bilayer BiCrTe3; ML-r2SCAN+rVV10 (remark: this method failed a lab check); work of separation: 0.31 J/m²
BL FeSO4(OH); ML-r2SCAN+rVV10 (remark: this method failed a lab check); work of separation: 0.42 J/m²